| crystal | space group | theory | formation energy from the elements [eV per atom] |
|---|---|---|---|
| KIn$_3$AgB$_3$O$_{10}$ | C2/m | ML-r2SCANh | -2.1 |
| PrIrGa | Pnma | ML-r2SCAN | -0.8 |
| Ra$_9$Sc$_6$Zn$_2$Os$_6$O$_{38}$ | Pn$\bar{3}$m | ML-r2SCAN | -2.5 |
| La$_3$Rh$_7$Cu$_2$ | R$\bar{3}$m | ML-r2SCAN | -0.5 |
| SrAl$_2$C$_2$ | P$\bar{3}$m1 | ML-HSEsol | -0.2 |
| RaIn2Te2Se2 | Cccm | ML-r2SCAN+rVV10 | -1.1 |
| Mn3Rh3Pt2 | Cmmm | ML-r2SCAN | -0.5 |
| Mg$_4$InAsSe$_4$ | P4/mmm | ML-r2SCAN+rVV10 | -1.2 |
| Sr$_2$Sn$_3$O$_8$ | P$\bar{1}$ | ML-r2SCAN | -2.3 |
| Ba$_2$ZrO$_4$ | Pbam | ML-PBEsol | -3.1 |
| Ce$_5$Sc$_3$Ta$_3$N$_{12}$ | R$\bar{3}$m | ML-r2SCAN | -1.8 |
| Co2MoOsO6 | R-3 | ML-r2SCAN+U | -1.4 |